Estimates for ideal, clean interfaces

Formula, Functional, Remark, Result
MoN(10-10)/LiTl(110) interface, ML-estimated r2SCAN+rVV10, -, work of separation (WoS) 1.68 J m-2
Nb5Te4(110)/MgCl2(0001) interface, ML-estimated r2SCAN+rVV10, this method failed a lab check: work of separation, work of separation (WoS) 0.14 J m-2
PtSi(210)–Ir(001) interface, ML-estimated r2SCAN+rVV10, "this method has passed no lab check, and failed one on pairs that react", interfacial cleavage energy 3.85 J m-2
ZrNi3(0001)/InSe(0001) (P6_3/mmc) interface, ML-estimated r2SCAN+rVV10, this method failed a lab check: work of separation, work of separation (WoS) 1.32 J m-2
AlTaO4(010)/Ca2Ge(001) interface, ML-estimated r2SCAN+rVV10, -, work of separation (WoS) 1.31 J m-2
Cd(0001) on Mg-ended MgB2(0001) (aluminium diboride structure), ML-estimated r2SCAN+rVV10, "this method has passed no lab check, and failed one on pairs that react", interfacial cleavage energy 1.47 J m-2
P63/mmc Ti(10-11) on R-3m KErS2(0001), ML-estimated r2SCAN+rVV10, this method failed a lab check: work of separation, work of separation (WoS) 0.43 J m-2
Pd(111)/TiIr3(111) interface, ML-estimated r2SCAN+rVV10, -, work of separation (WoS) 4.94 J m-2
Pbam Ru5Si3(110) on Pm-3m ScRh3(110), ML-estimated r2SCAN+rVV10, -, work of separation (WoS) 4.95 J m-2
P3112 V6C5(0001) on C2/c ZnSiO3(100), ML-estimated r2SCAN+rVV10, this method failed a lab check: work of separation, work of separation (WoS) 1.17 J m-2
Ta3B2(100)/HfSiO4(100) interface, ML-estimated r2SCAN+rVV10, this method failed a lab check: work of separation, work of separation (WoS) 1.95 J m-2
Zr3Al3C5(0001)/V2AlC(0001) interface, ML-estimated r2SCAN+rVV10, -, work of separation (WoS) 3.33 J m-2
Fm-3m Rh(100) on P6322 BaAl2O4(0001), ML-estimated r2SCAN+rVV10, this method failed a lab check: work of separation, work of separation (WoS) 1.65 J m-2
PtSn(10-10)/Rb2Te(111) interface, ML-estimated r2SCAN+rVV10, this method failed a lab check: work of separation, work of separation (WoS) 0.57 J m-2
TmTl(110)/CuAl(10-1) interface, ML-estimated r2SCAN+rVV10, -, work of separation (WoS) 2.24 J m-2
Pca21 HfO2(100) on Fm-3m BaS(100), ML-estimated r2SCAN+rVV10, -, work of separation (WoS) 0.78 J m-2
SrNbO3(100)/La2TiO5(001) interface, ML-estimated r2SCAN+rVV10, this method failed a lab check: work of separation, work of separation (WoS) 1.89 J m-2
MoP(10-10)/Zr3AlN(001) interface, ML-estimated r2SCAN+rVV10, -, work of separation (WoS) 3.36 J m-2
Fm-3m Ir(110) on P213 RhSi(111), ML-estimated r2SCAN+rVV10, -, work of separation (WoS) 4.53 J m-2
Sr2B2O5(001)/AlP(110) interface, ML-estimated r2SCAN+rVV10, -, work of separation (WoS) 1.69 J m-2
NbTe2(10-1)/YB12(110) interface, ML-estimated r2SCAN+rVV10, -, work of separation (WoS) 1.21 J m-2
TmIn3(110)/hexagonal Co(0001) interface, ML-estimated r2SCAN+rVV10, -, work of separation (WoS) 2.62 J m-2
P21/m TaSe3(001) on C2/m TaTe2(20-1), ML-estimated r2SCAN+rVV10, -, work of separation (WoS) 0.34 J m-2
tetragonal PbTiO3(100)/ScF3(100) interface, ML-estimated r2SCAN+rVV10, -, work of separation (WoS) 0.71 J m-2